Properties predicted by machine learning for materials that may not exist:

NiPdF6 in R-3, no. 148, (10-11) surface, from the bulk band edges / ML-r²SCAN+U / E_vac − E_VBM 9.85 eV
amorphous SiO2–HfO2 dielectric stack incorporating an interlayer of tin oxide / ML-r²SCAN (remark: a learned potential made the glass; this method failed a lab check; the HfO2 is largely crystalline) / ΔV_th -0.016 V
K(110)/C(111) (diamond type) / ML-r²SCAN+rVV10 with HSE06 band edges / electron Schottky barrier 3.30 eV
ZrRuAl in P-62m, (0001) surface / ML-RPBE / energy of hydrogen adsorption with the revised Perdew–Burke–Ernzerhof (RPBE) functional -0.80 eV
1T'-MoTe2(001)/CuBr(110) / ML-r²SCAN+rVV10 with HSE06 band edges (remark: this method failed a lab check) / electron Schottky barrier 1.29 eV
AcTeF in P4/nmm, no. 129, (101) surface, from the bulk band edges / ML-HSE / E_vac − E_VBM 5.44 eV
Zr2Mg2Pd2AuNi in P-4m2, neutral Zr vacancy, Zr-rich / ML-r²SCAN / formation energy E_f 2.00 eV
LiNbS3 in R-3, no. 148 / ML-HSE06, on the structure from r²SCAN / HSE06 electronic dielectric constant 8.7
Mg3Sc2Ga9Ag2Sn5 in Pmmn / ML-r²SCAN / compression modulus 65 GPa
MoMn/SiO2 stack / ML-r²SCAN (remark: a learned potential made the glass; this method failed a lab check) / EWF 4.10 eV
indium β-alumina (InAl11O17), (0001) surface, from the bulk band edges / ML-r²SCAN / E_vac − E_VBM 5.84 eV
hexagonal MoTe2(0001)/BaO2(001) heterointerface, fit 2 / ML-r²SCAN+rVV10 with HSE06 band edges / E_v(film) - E_v(substrate) 0.75 eV
HfMn4Al7Ru12 in P21/m, no. 11 / ML-r²SCAN / Drude plasma energy ħΩ_p 2.71 eV
Sc3Cr4Ga7 in C2/m, no. 12, (51-2) surface / an ML model of the study of adsorption in HSE06+D4 (starting from r²SCAN's structures) / HSE06+D4 adsorption energy of oxygen -1.99 eV
C7H9BrCuN in C2/c, no. 15 / ML-r²SCAN+rVV10 / average electron effective mass 4.0 m₀
I41/amd Mo2N(001) on I-42d CuBS2(101) / ML-r²SCAN+rVV10 (remark: this method failed a lab check) / separation work 1.95 J/m²
Mg4AsCl5 in P3m1, no. 156 / ML-r²SCAN+rVV10 / shear elastic modulus 12.9 GPa
Sr2GaNbO6 in Fm-3m, no. 225, V_{O} (q = 0) center, O-rich conditions / ML-r²SCAN / formation energy E_f 5.79 eV
amorphous Al0.7Y0.3O1.5 on Si / ML-r²SCAN with hybrid band edges (remark: a learned potential made the glass; this method failed a lab check) / conduction band offset (insulator minus the semiconductor) 1.66 eV
In0.625Al0.375As0.6875Sb0.3125/AlxGa1−xSb (x = 0.125) heterojunction, pseudomorphic on InAs(110) / ML-HSE06 with spin–orbit coupling (remark: this method failed a lab check) / E_v(first layer) - E_v(second layer) -0.48 eV
FeGeNbO6 in P42nm, no. 102, temperature: 300 / ML-r²SCAN / isotopically pure average lattice thermal conductivity at 300 K (r2SCAN, BTE) 9.3 W m⁻¹ K⁻¹
Mg5SeS4 in I4/mmm, interstitial Se / ML-r²SCAN with HSE06 band edges (remark: further charges may be stable) / (+1/0) thermodynamic transition level above the valence band edge 0.89 eV
Tl2ThSe3 in P21/m, no. 11 / ML-r²SCAN+rVV10 / compression modulus 29.1 GPa
film of TaB2 on Si(100) / ML-r²SCAN / energy per unit interface area 1.42 J/m²
GeSbCl in P21/c, no. 14, (100) surface / ML-r²SCAN+rVV10 / surface formation energy 0.16 J/m²
Nb5Mo4Fe in P4/mmm, no. 123 / ML-r²SCAN / Drude plasma energy ħΩ_p 5.55 eV
Al0.68Si0.21Hf0.06La0.05O1.272N0.242 glass / ML-r²SCAN (remark: a learned potential made the glass) / low-frequency dielectric constant 9.7
C6H15BrN2O4 in P21, As on N's site / ML-r²SCAN with HSE06 band edges (remark: further charges may be stable) / (0/-1) thermodynamic transition level above the valence band edge 4.51 eV
Ge9Si23As25Se7S36 glass / ML-r²SCAN+D3 (remark: a learned potential made the glass) / predicted E_gap (excl. tail states) 1.94 eV
TiCuGa2 in P4/mmm, no. 123 / ML-r²SCAN+rVV10 / compression modulus 135 GPa
Si5Te95 glass / ML-r²SCAN with HSE06's shift (remark: a learned potential made the glass; this method failed a lab check) / predicted Tauc band gap 0.53 eV
BaHI(001)/RbN3(100) heterointerface / ML-r²SCAN+rVV10 with HSE06 band edges / E_v(film) - E_v(substrate) 0.75 eV